Calculated results with some random noise added

We ran approximate HSE06 on Zr at a site normally held by Al in the first coordination shell of substitutional La on the Al site in sapphire (Al2O3) and found that its E_C − ε(+1/0) is 1.83 eV.

We ran approximate HSE06 on the Zr-on-Hf substitution directly beside S occupying one O site in monoclinic HfO2 (space group P21/c) and found that its transition level below conduction band (+4/+2) is 4.09 eV.